Machine-learning estimates, not calculations

When Pnma ZrPtGe(001) on Cmcm HfTe5(010) is calculated with surrogate r²SCAN+rVV10, the work of separation (WoS) is 1.2 J m⁻².
We ran surrogate r²SCAN+rVV10 on MoN(10−11) (δ-MoN structure) with a Cu<sub>3</sub>Au(111) overlayer (remark: this method has passed no lab check, and failed one on pairs that react) and found that its interfacial cleavage energy is 2.8 J m⁻².
We ran surrogate r²SCAN+rVV10 on Fm-3m Ag(100) on Pm-3m HoMg(100) and found that its work of separation (WoS) is 2.3 J m⁻².
We ran surrogate r²SCAN+rVV10 on P-62m SrP(10-10) on P4/nmm LaSF(001) and found that its work of separation (WoS) is 0.9 J m⁻².
We ran surrogate r²SCAN+rVV10 on a Cu(110)/HoS(100) stack and found that its work of separation (WoS) is 1.8 J m⁻².
When a SrO(100)/SnSe(111) (Cmcm) stack is calculated with surrogate r²SCAN+rVV10, the work of separation (WoS) is 0.7 J m⁻².
We ran surrogate r²SCAN+rVV10 on F-43m AlAs(110) on I-42d AgGaS2(103) and found that its work of separation (WoS) is 0.9 J m⁻².
When P42/mnm TiO2(100) on P-1 Mg2V2O7(001) is calculated with surrogate r²SCAN+rVV10, the work of separation (WoS) is 0.8 J m⁻².
When a Ni<sub>2</sub>Si(100)/HfH<sub>2</sub>(101) stack is calculated with surrogate r²SCAN+rVV10, the work of separation (WoS) is 3.1 J m⁻².
When MoN-terminated MoN(11−20) (δ-MoN structure) with an Al(001) overlayer is calculated with surrogate r²SCAN+rVV10 (remark: this method has passed no lab check, and failed one on pairs that react), the interfacial cleavage energy is 3.3 J m⁻².
We ran surrogate r²SCAN+rVV10 on a hexagonal Co(10-11)/B(10-11) stack (remark: this method failed a lab check: work of separation) and found that its work of separation (WoS) is 4.2 J m⁻².
We ran surrogate r²SCAN+rVV10 on P63/mmc Ti3SiC2(0001) on P63mc GaN(0001)A (remark: this method failed a lab check: work of separation) and found that its work of separation (WoS) is 4.6 J m⁻².